Machine-learning estimates, not calculations

According to ML-estimated r²SCAN+rVV10, FeAl3Si2 (110) deposited on CsO (011) (remark: this method failed a lab check: work of separation) has an interface separation energy of 0.46 J m-2. According to ML-estimated r²SCAN+rVV10, Cmcm ZrGe2(010) on R3c BiFeO3(11-20) (remark: this method failed a lab check: work of separation) has an interface separation energy of 2.75 J m-2. According to ML-estimated r²SCAN+rVV10, α-W (100) deposited on SrTe (100) (remark: this method failed a lab check: work of separation) has an interface separation energy of 1.37 J m-2. According to ML-estimated r²SCAN+rVV10, Ba2TiSi2O8 (100) deposited on MnTiO3 (0001) has an interface separation energy of 1.15 J m-2. At the ML-estimated r²SCAN+rVV10 level, Nb2B3 (010) deposited on AlO2H (100) (remark: this method failed a lab check: work of separation) shows an interface separation energy of 0.64 J m-2. At the ML-estimated r²SCAN+rVV10 level, SiTe2 (10-10) deposited on NaBr (110) (remark: this method failed a lab check: work of separation) shows an interface separation energy of 0.14 J m-2. According to ML-estimated r²SCAN+rVV10, InS (101) deposited on Th3N4 (01-15) has an interface separation energy of 0.86 J m-2. At the ML-estimated r²SCAN+rVV10 level, Rh (111) deposited on Bi2O2Te (112) (remark: this method failed a lab check: work of separation) shows an interface separation energy of 1.85 J m-2. At the ML-estimated r²SCAN+rVV10 level, Ru (0001) deposited on ZrGe (110) shows an interface separation energy of 3.48 J m-2. According to ML-estimated r²SCAN+rVV10, Cr (110)/S-terminated Ti2SC (0001) (remark: this method has passed no lab check, and failed one on pairs that react) has a work of interfacial separation per unit area of 2.77 J m-2. According to ML-estimated r²SCAN+rVV10, P4/mbm Nb3B2(110) on Pmmn Cu3Al(021) has an interface separation energy of 3.79 J m-2. At the ML-estimated r²SCAN+rVV10 level, P63/mcm Ti5Si3(10-10) on F-43m BeSe(110) (remark: this method failed a lab check: work of separation) shows an interface separation energy of 1.86 J m-2.